Machine-learning estimates, not calculations

Calculations on Ce(111) on Ti-ended Ti3SiC2(0001) (312 MAX structure) with ML-estimated r2SCAN+rVV10 (remark: this method has passed no lab check, and failed one on pairs that react) yield a work of interfacial separation per unit area of 2.9 J/m2.
Calculations on germanium(111)/barium hydride iodide (001) with ML-estimated r2SCAN+rVV10 yield an interface separation energy of 0.43 J/m2.
Calculations on P6/mmm AlB2(0001) on Pm-3m RuAl(100) with ML-estimated r2SCAN+rVV10 yield an interface separation energy of 6.58 J/m2.
Calculations on iridium monosilicide (101)/Ca3BN3(110) with ML-estimated r2SCAN+rVV10 (remark: this method failed a lab check: work of separation) yield an interface separation energy of 1.93 J/m2.